Q: What does ML-r2SCAN+rVV10 with HSE06 band edges give for Fm-3m Al(100) on Fm-3m SnF3(111), fit 2 (remark: this method failed a lab check)?
A: The φ_Bn is 0.86 eV.

Q: What does ML-HSE06 hybrid DFT give for LaGeS3 in P-3?
A: The predicted bandgap is 2.42 eV.

Task: estimate the ML-r2SCAN meta-GGA result for orthorhombic V2Be5B4 in #69.
Answer: bulk modulus B_0 170 GPa

Q: What does ML-HSE06 hybrid DFT give for MgZrH6N2Cl6 in Cmm2?
A: The predicted bandgap is 4.79 eV.

Task: estimate the ML-HSE06 hybrid DFT result for triclinic FrIn(RuO3)BrCl in #2.
Answer: predicted bandgap 2.50 eV

Task: estimate the ML-r2SCAN+rVV10 result for cubic CeSi3N(111) surface in #221.
Answer: surface energy per unit area 1.06 J/m^2

Task: estimate the ML-r2SCAN meta-GGA result for a-SiO2 covered by Sc3Sb (remark: a learned potential made the glass; this method failed a lab check).
Answer: Φ_m,eff 3.42 eV

Task: estimate the ML model of a dielectric-dependent hybrid+SOC result for the β-Ga0.5Al1.5O3–β-Ga2O3 heterointerface, strained to β-Al1.5In0.25Ga0.25O3 (−201) (remark: this method failed a lab check).
Answer: CBM of β-Ga2O3 relative to β-Al1.5Ga0.5O3 -1.26 eV

Task: estimate the ML-r2SCAN meta-GGA result for tetragonal MgTiAl2 in #123.
Answer: bulk modulus B_0 89 GPa

Q: What does ML-r2SCAN meta-GGA give for a neutral O monovacancy (V_{O}) in tetragonal AgZn6Al17O32 in #111 (under oxygen-rich conditions)?
A: The defect formation energy is 4.66 eV.

Task: estimate the ML-r2SCAN meta-GGA result for hexagonal LiPdSb in #194.
Answer: ħω_p 6.03 eV

Task: estimate the ML-r2SCAN meta-GGA result for TaV4W3 in Pmmm.
Answer: enthalpy of formation -0.03 eV per atom